ML estimates for known or invented materials (not first-principles results):

According to ML-HSE06+SOC, the junction between MgSe and AlAsSb (Sb content 50%) (substrate: AlAs$_{0.55}$Sb$_{0.45}$(001)) (remark: this method failed a lab check) has a CBO (AlAs$_{0.5}$Sb$_{0.5}$ − MgSe) of 0.08 eV.
According to ML-HSE06+SOC, the junction between InGaP (In content 87.5%) and Cd$_{0.25}$Mg$_{0.75}$S$_{0.4375}$Se$_{0.5625}$ (substrate: GaP$_{0.3125}$Sb$_{0.6875}$(001)) (remark: this method failed a lab check) has a CBO (Cd$_{0.25}$Mg$_{0.75}$S$_{0.4375}$Se$_{0.5625}$ − In$_{0.875}$Ga$_{0.125}$P) of 0.50 eV.
At the ML-HSE06+SOC level, the junction between AlGaN (Al content 25%) and MgZnO (Mg content 6.25%) (substrate: GaN(10$\bar{1}$0)) (remark: this method failed a lab check) shows a CBO (Mg$_{0.0625}$Zn$_{0.9375}$O − Al$_{0.25}$Ga$_{0.75}$N) of -0.53 eV.
At the ML-HSE06+SOC level, Ge/Si0.46875Ge0.53125 on Si0.4375Ge0.5625(001) (remark: this method failed a lab check) shows a CBO (Si$_{0.46875}$Ge$_{0.53125}$ − Ge) of -0.23 eV.
According to ML-HSE06+SOC, the junction between ZnMgS (Zn content 31.25%) and ZnSe (substrate: GaAs(001)) (remark: this method failed a lab check) has a CBO (ZnSe − Zn$_{0.3125}$Mg$_{0.6875}$S) of -0.38 eV.
At the ML-HSE06+SOC level, the junction between In$_{0.6875}$Al$_{0.3125}$As$_{0.75}$P$_{0.25}$ and In$_{0.5}$Al$_{0.5}$As$_{0.0625}$P$_{0.9375}$ (substrate: InP(110)) (remark: this method failed a lab check) shows a CBO (In$_{0.5}$Al$_{0.5}$As$_{0.0625}$P$_{0.9375}$ − In$_{0.6875}$Al$_{0.3125}$As$_{0.75}$P$_{0.25}$) of 0.25 eV.
According to ML-HSE06+SOC, the junction between Zn$_{0.625}$Mg$_{0.375}$S$_{0.9375}$Te$_{0.0625}$ and Al$_{0.6875}$Ga$_{0.3125}$As$_{0.8125}$Sb$_{0.1875}$ (substrate: GaAs(001)) (remark: this method failed a lab check) has a CBO (Al$_{0.6875}$Ga$_{0.3125}$As$_{0.8125}$Sb$_{0.1875}$ − Zn$_{0.625}$Mg$_{0.375}$S$_{0.9375}$Te$_{0.0625}$) of 0.11 eV.
According to ML-HSE06+SOC, the junction between InAlP (In content 75%) and AlAsP (P content 12.5%) (substrate: Ge(001)) (remark: this method failed a lab check) has a CBO (AlAs$_{0.875}$P$_{0.125}$ − In$_{0.75}$Al$_{0.25}$P) of -0.14 eV.
According to ML-HSE06+SOC, the junction between Si and SiGe (Ge content 28.125%) (substrate: In$_{0.5}$Al$_{0.5}$P(110)) (remark: this method failed a lab check) has a CBO (Si$_{0.71875}$Ge$_{0.28125}$ − Si) of 0.16 eV.
At the ML-HSE06+SOC level, the junction between In$_{0.6875}$Al$_{0.3125}$As$_{0.3125}$Sb$_{0.6875}$ and InP (substrate: InP(001)) (remark: this method failed a lab check) shows a CBO (InP − In$_{0.6875}$Al$_{0.3125}$As$_{0.3125}$Sb$_{0.6875}$) of -0.31 eV.
At the ML-HSE06+SOC level, the junction between InGaP (In content 68.75%) and InAlSb (In content 25%) (substrate: InP(001)) (remark: this method failed a lab check) shows a CBO (In$_{0.25}$Al$_{0.75}$Sb − In$_{0.6875}$Ga$_{0.3125}$P) of 0.47 eV.
At the ML-HSE06+SOC level, the junction between In$_{0.25}$Ga$_{0.75}$As$_{0.5625}$P$_{0.4375}$ and InGaAs (In content 12.5%) (substrate: In$_{0.375}$Ga$_{0.625}$As(001)) (remark: this method failed a lab check) shows a CBO (In$_{0.125}$Ga$_{0.875}$As − In$_{0.25}$Ga$_{0.75}$As$_{0.5625}$P$_{0.4375}$) of -0.18 eV.